Properties predicted by machine learning for known or invented materials:

ML-HSE06 gives ScLiSeS (No. 160) an electronic permittivity of 6.30.
ML-r²SCAN with HSE06 band edges predicts that a nickel triphosphide/AlGaSb2 (001) stack (remark: this method failed a lab check) has an electron barrier of 0.46 eV.
ML-r2SCAN gives Ru4V3Al2Nb6(011) (No. 63) a work function of 4.02 eV.
ML-r2SCAN gives Ac3Ge5 (No. 63) a predicted band gap of 0.00 eV.
ML-r2SCAN gives Sr7Mg5Si8O28 (P1) (remark: without LO-TO splitting) a top optical phonon of 1057 cm-1.
ML-r2SCAN gives C18H8N2 (No. 14) an electronic permittivity by r2SCAN of 3.90.
ML-r²SCAN with HSE06 band edges predicts that a Ni3Sb/silicon (111) stack (remark: this method failed a lab check) has an electron barrier of 0.53 eV.
ML-r2SCAN gives Hf3GeSi(311) (No. 65) a work function of 3.98 eV.
ML-r²SCAN+rVV10 gives rubidium bromide (No. 225) a mean electron mass of 0.37 m_e.
ML-r2SCAN gives In5Ti5Ta5P2C3 (No. 129) a shear modulus of 69 GPa.
ML-r2SCAN predicts that Hf3TiCu2 (P4mm) has a predicted band gap of 0.00 eV.
ML-r2SCAN gives the (100) surface of BaAu2Te2 (Pmma) (from the bulk band edges) an ionization energy of 4.47 eV.
ML-r2SCAN gives BeYSrF7 (No. 40) (temp. 300 K) an isotopically pure lattice thermal conductivity of 1.39 W/(m K).
ML-HSE06+SOC gives a gallium antimonide/MgS0.375Se0.3125Te0.3125 heterostructure grown on In0.625Al0.375As(001) (remark: this method failed a lab check) an electron barrier from the first layer into the second of 0.19 eV.
ML-r2SCAN predicts that a neutral F vacancy in K2Be3TlZn2F13 (C2) (F-rich) has a defect formation energy of 5.75 eV.
ML-r²SCAN+rVV10 predicts that a-Nb-La-O (cation ratio Nb:La = 83:17) (remark: a learned potential made the glass) has a Young's modulus of 68 GPa.
ML-PBEsol predicts that La6Tb2Ge14Rh3 (No. 4) (remark: 4f levels left out) has a predicted band gap of 0.00 eV.
ML-r²SCAN+D3 gives a-S-Se-Si-As (26 at.% Se, 14 at.% Si and 13 at.% As, balance S) (remark: a learned potential made the glass) a formation energy of -0.25 eV/atom.
ML-r²SCAN+rVV10 predicts that magnesium thioaluminate (No. 82) has a mean lattice thermal conductivity with one isotope of each element at 300 K by the Boltzmann equation in r2SCAN of 12.4 W/(m K).
ML-r2SCAN gives IrAu4V (No. 65) a predicted band gap of 0.00 eV.
ML-r²SCAN+U predicts that V3Ni2Pb2AgO12 (No. 142) (remark: without LO-TO splitting) has a top optical phonon of 888 cm-1.
ML-r2SCAN predicts that LaAl10Zn8Ag2Hg (Imm2) has a predicted band gap of 0.00 eV.
ML-r²SCAN with HSE06 band edges gives Nb3Au on Ge(111) (remark: this method failed a lab check) an electron barrier of 0.50 eV.
ML-r²SCAN+rVV10 gives SnIrTh (No. 216) a hole mass of 0.51 m_e.